Approximate values from a learned model for materials that may not exist.

Task: estimate the ML-r²SCAN+rVV10 with HSE06 band edges result for Au(111)/HfS₂ monolayer (remark: this method failed a lab check).
Answer: n-type Schottky barrier 0.31 eV

Q: What does ML-r²SCAN+rVV10 with HSE06 band edges give for Pd(110)/GeS monolayer (remark: this method failed a lab check)?
A: The n-type Schottky barrier is 1.14 eV.

Task: estimate the ML-r²SCAN+rVV10 with HSE06 band edges result for Pt(100)/HfSe₂ monolayer (remark: this method failed a lab check).
Answer: n-type Schottky barrier 0.49 eV

Q: What does ML-r²SCAN+rVV10 with HSE06 band edges give for TiN(100)/PtSe₂ monolayer (remark: this method failed a lab check)?
A: The n-type Schottky barrier is 0.49 eV.

Q: What does ML-r²SCAN+rVV10 with HSE06 band edges give for TiC(100)/arsenene monolayer (remark: this method failed a lab check)?
A: The n-type Schottky barrier is 0.71 eV.

Task: estimate the ML-r²SCAN+rVV10 with HSE06 band edges result for Ru(101̄0)/PtSe₂ monolayer (remark: this method failed a lab check).
Answer: n-type Schottky barrier 1.32 eV

Q: What does ML-r²SCAN+rVV10 with HSE06 band edges give for TiN(110)/SnS monolayer (remark: this method failed a lab check)?
A: The n-type Schottky barrier is 1.05 eV.

Task: estimate the ML-r²SCAN+rVV10 with HSE06 band edges result for Y(101̄0)/MoSSe monolayer (S side down) (remark: this method failed a lab check).
Answer: n-type Schottky barrier 0.73 eV

Task: estimate the ML-r²SCAN+rVV10 with HSE06 band edges result for monolayer PdS2 on VSe2 (remark: this method failed a lab check).
Answer: n-type Schottky barrier 1.17 eV

Q: What does ML-r²SCAN+rVV10 with HSE06 band edges give for monolayer Bi2Se3 on Ru(0001) (remark: this method failed a lab check)?
A: The n-type Schottky barrier is -0.78 eV.

Q: What does ML-r²SCAN+rVV10 with HSE06 band edges give for Ti(101̄1)/SnS₂ monolayer (remark: this method failed a lab check)?
A: The n-type Schottky barrier is 0.81 eV.

Q: What does ML-r²SCAN+rVV10 with HSE06 band edges give for monolayer Sb2Te3 on Fe(110) (remark: this method failed a lab check)?
A: The n-type Schottky barrier is -0.25 eV.

Task: estimate the ML-r²SCAN+rVV10 with HSE06 band edges result for Ir(100)/GaS monolayer (remark: this method failed a lab check).
Answer: n-type Schottky barrier 1.04 eV

Task: estimate the ML-r²SCAN+rVV10 with HSE06 band edges result for Bi(011̄2)/WS₂ monolayer (remark: this method failed a lab check).
Answer: n-type Schottky barrier 0.52 eV

Task: estimate the ML-r²SCAN+rVV10 with HSE06 band edges result for NbS₂/ZrSe₂ monolayer (remark: this method failed a lab check).
Answer: n-type Schottky barrier 1.05 eV

Task: estimate the ML-r²SCAN+rVV10 with HSE06 band edges result for Ir(100)/MoSi₂N₄ monolayer (remark: this method failed a lab check).
Answer: n-type Schottky barrier 1.28 eV